| Formula | Space group | Case | Functional | Remark | Result |
|---|---|---|---|---|---|
| MgSn2O5 | Cc | temperature: 300 | ML-r²SCAN | - | mean lattice thermal conductivity with one isotope of each element at 300 K by the Boltzmann equation in r2SCAN 9.9 W/(m K) |
| IrGa on InAlAs2(001) | - | - | ML-r2SCAN with HSE06 band edges | this method failed a lab check | electron barrier 0.55 eV |
| AgBe2GaSe4 | Pc | - | ML-r²SCAN | - | electronic permittivity by r2SCAN 6.61 |
| Ni3Al deposited on Al2O3, interfacial oxygen 4.5 nm⁻² | - | - | ML-r²SCAN | a learned potential made the glass | unrelaxed work of separation 2.75 J/m² |
| calcium metaniobate | C2/m | antisite Nb on the Ca sublattice, Δμ at the growth limit of lowest defect ΔHf | ML-r2SCAN with HSE06 band edges | further charges may be stable | formation energy with Fermi level in mid gap -1.76 eV |
| scandium(II) fluoride | P6_3/mmc | - | ML-r2SCAN+D4 | - | predicted band gap 0.43 eV |
| Cs2Ca4O7 | P-1 | (001) surface, from the bulk band edges | ML-HSE06 | - | ionization potential 2.85 eV |
| Pnma IrSi(101) on Fm-3m PbSe(110) | - | - | ML-r2SCAN+rVV10 | this method failed a lab check | work of separation 1.23 J/m² |
| (210) TaW surface | Pm-3m | - | ML-r²SCAN | - | work function 4.23 eV |
| Dy6BeS5 | C2/m | - | ML-r²SCAN | - | resistivity at 300 K 27.0 μΩ cm |
| keutschite (AgCu2AsS4) | - | Mo substituting for As, Δμ at the growth limit of lowest defect ΔHf | ML-r2SCAN with HSE06 band edges | further charges may be stable | formation energy with Fermi level in mid gap 0.89 eV |
| largely disordered Ca3Mo on amorphous HfSiO4 | - | - | ML-r²SCAN | a learned potential made the glass; this method failed a lab check | effective work function 3.60 eV |
| ScRu3B | Pm-3m | - | ML-r²SCAN | - | plasma frequency 4.36 eV |
| W–Zr–B glass (55 at.% W, 16 at.% Zr and 29 at.% B) | - | - | ML-r²SCAN | a learned potential made the glass; the modulus is about 15% above a fully relaxed glass's | Young's modulus 233 GPa |
| NbGe2 (0001) grown on Mo5Si3 (101) | - | - | ML-r2SCAN+rVV10 | this method failed a lab check | work of separation 4.07 J/m² |
| LiCa4B3N6 | Im-3m | - | ML-r²SCAN | without LO-TO splitting | highest zone-center phonon 1770 cm-1 |